Properties predicted by machine learning for real and hypothetical materials.

Within ML-DFT-r2SCAN, the crystalline AlW/a-Al2O3 interface, with 7 O/nm² at the interface (remark: a learned potential made the glass; this method failed a lab check) is found to have a Φm,eff of 4.05 eV.

Within ML-DFT-r2SCAN, a (10-14)-oriented CaGeZn surface (space group No. 194) is found to have an E_surf of 0.93 J m-2.

Within ML-r2SCAN+rVV10 with HSE06 band edges, V_Te in Cd3HgTe4 (space group No. 121) (growth conditions giving the lowest defect formation energy) (remark: further charges may be stable) is found to have a defect formation energy at mid-gap of 1.73 eV.

Ag2KRbS2 (space group No. 164) was studied in ML-DFT-r2SCAN, where its ion-clamped dielectric constant (r²SCAN) equals 5.37.

Within ML-DFT-r2SCAN, the (110) surface of GePO3N (space group P1) is found to have an E_surf of 1.14 J m-2.

One phosphorus and one ruthenium atom with their lattice sites swapped in PRu (space group No. 187) (charge: 0) was studied in ML-DFT-r2SCAN, where its close anti-site pair energy equals 4.74 eV.

Within ML-DFT-r2SCAN, melt-quenched amorphous Fe0.46Y0.38H0.16 (remark: a learned potential made the glass) is found to have a formation energy per atom of -0.04 eV per atom.

melt-quenched amorphous silicon tantalum lanthanum oxynitride (Si0.76Ta0.13La0.11O1.669N0.228) was studied in an ML model of a learned potential, where its ρ_mass equals 3.48 g/cm^3.

a (11-20)-oriented IPu3S3 surface (space group No. 148) was studied in ML-DFT-r2SCAN, where its vacuum work function equals 3.34 eV.

Within ML-DFT-r2SCAN, the (112) surface of Ca2V2O7 (space group C2/c) is found to have an ionization energy of 7.20 eV.

The (221) surface of Ca7Al2BiB14Pt48 (space group Pmma) was studied in ML-DFT-r2SCAN, where its E_surf equals 1.65 J m-2.

P4/mmm TiAlN2(001) [rock salt (100)] on Fm-3m SrF2(111) was studied in ML-r2SCAN+rVV10 with HSE06 band edges (remark: this method failed a lab check), where its electron barrier height equals 1.07 eV.

beta-AlBaF5 was studied in ML-DFT-r2SCAN, where its E_form equals -3.92 eV per atom.

Within ML-DFT-r2SCAN, Ni4Ge3Si (space group P21/m) is found to have a mean linear CTE at 300 K of 11.4 10⁻⁶/K.

Within ML-DFT-r2SCAN, NiO6PrSb (space group No. 149) is found to have a shear modulus μ of 67 GPa.

RbF (100) grown on MgO (100), fit 2 was studied in ML-r2SCAN+rVV10 with HSE06 band edges, where its valence band offset Ev(RbF) − Ev(MgO) equals -2.83 eV.